Compound & Space group & Case & Theory & Remark & Result \\
\hline
BN (0001) (layered boron nitride type)/Ru (0001) interface & - & - & ML-r²SCAN+rVV10 & this method failed a lab check & separation work 0.66 J/m^2 \\
MnZn$_{2}$Co$_{14}$Pt$_{7}$ & R3, No. 146 & - & ML-PBEsol & - & shear elastic modulus 87 GPa \\
Zn2ScSbO6 & R3 & at 300 K & ML-r2SCAN & - & lattice thermal conductivity κ$_{pure}$ of isotopically pure material 4.6 W m⁻¹ K⁻¹ \\
NdYCr$_{2}$Ag$_{4}$S$_{4}$O$_{4}$ & P$\bar{1}$, No. 2 & - & ML-r2SCAN & - & optical dielectric constant 7.93 \\
AcInTeSe & I$\bar{4}$m2, No. 119 & Te-site Cl & ML-DD-RSH-CAM & further charges may be stable & donor level (+1/0) above E$_{v}$ 0.83 eV \\
Ti$_{2}$IrTe$_{6}$(20$\bar{1}$) slab & C2/m, No. 12 & - & ML-r²SCAN+rVV10 & - & work function Φ 5.05 eV \\
MgIr$_{5}$Zn$_{6}$ & Immm, No. 71 & - & ML-r2SCAN & - & Drude plasma frequency 4.82 eV \\
lutetium tantalate & P2/c, No. 13 & Lu-site Co & ML-DD-RSH-CAM & further charges may be stable & acceptor level (0/-1) above E$_{v}$ 2.03 eV \\
Er$_{2}$ZrS$_{5}$ & Ama2, No. 40 & - & ML-r2SCAN & - & electronic dielectric permittivity ε$_{el}$ (r2SCAN meta-GGA) 7.23 \\
Zr$_{4}$Nb$_{3}$Si$_{2}$(111) slab & P2/m, No. 10 & - & ML-r2SCAN & - & work function Φ 3.76 eV \\
β-(Al$_{0.25}$Ga$_{0.75}$)$_{2}$O$_{3}$/β-Al$_{1.25}$In$_{0.5}$Ga$_{0.25}$O$_{3}$ heterostructure (substrate: β-Lu$_{2}$Te$_{3}$(010)) & - & - & an ML model of a dielectric-dependent hybrid+SOC & this method failed a lab check & CBM of β-Al$_{1.25}$In$_{0.5}$Ga$_{0.25}$O$_{3}$ relative to β-Al$_{0.5}$Ga$_{1.5}$O$_{3}$ 0.27 eV \\
Na$_{6}$Mg$_{3}$P$_{28}$ & P$\bar{3}$, No. 147 & - & ML-evGW0 & - & predicted band gap 2.89 eV \\